At the ML-r2SCAN+rVV10 level, AgGa4InS8 (space group No. 5) (at 300 K) shows a CV per unit volume of 1.68 MJ/(m³ K).
According to ML-r2SCAN shifted to the HSE06 gap, aluminium tantalate (AlTaO4) (space group No. 13) has a predicted absorption edge offset above Eg of 0.230 eV.
According to ML-DFT (r2SCAN), Al3Au11Ge12Ni14 (space group No. 35) has a density of states at the Fermi level of 0.382 per eV per atom.
According to ML-DFT (r2SCAN), ordered HfIn1.5Al0.5 (space group No. 166) has a Ranganathan–Ostoja-Starzewski anisotropy index of 0.104.
According to ML-DFT (r2SCAN), Co-B-Ca metallic glass (14 at.% B and 12 at.% Ca, balance Co) (remark: a learned potential made the glass) has a mean bond length ⟨d⟩ of 2.582 Å.
According to ML-DFT (r2SCAN), O6ReSr2Tb (space group No. 225) has an elastic modulus c44 of 43.4 GPa.
At the ML-r2SCAN shifted to the HSE06 gap level, ScTaO4 (space group C2/m) shows a long-wavelength Δn of 0.062.
According to ML-DFT (r2SCAN), Al6B3Pd22RuSc5 (space group No. 162) has a mean imaginary part of the interband dielectric function from 800 to 2500 nm of 36.9.
At the ML-DFT (r2SCAN) level, Ca2SrZn2 (space group No. 119) shows an energy of cohesion of 1.90 eV atom⁻¹.
According to ML-r2SCAN+rVV10, KMgF3(110) (Pm-3m) grown on Ge(110) (Fd-3m) has a shortest interatomic distance across the interface of 2.05 Å.
At the ML-DFT (r2SCAN) level, Ce7Rh3 (space group P63mc) shows a density of states at the Fermi level of 1.56 per eV per atom.
At the ML-DFT (r2SCAN) level, BaNa11Ag (space group C2/m) shows an elastic modulus c66 of 1.7 GPa.
At the ML-r2SCAN+rVV10 with HSE06 band edges level, a film of FeAs2(010) (Pnnm) on Sc2O3(100) (Ia-3) shows a conduction band lineup (FeAs2 measured from Sc2O3) of -1.81 eV.
According to ML-DFT (r2SCAN), Ni16H16ZnO10S (space group C2) has a r²SCAN bandgap excluding SOC of 0.93 eV.
At the ML-DFT (r2SCAN) level, Au3ScZn3 (space group No. 166) shows an Im ε_inter at ħω = 1.25 eV of 32.7.
According to ML-DFT (r2SCAN), Fe3Ga3Y2 (space group No. 47) has a R at λ = 450 nm of 52.1 %.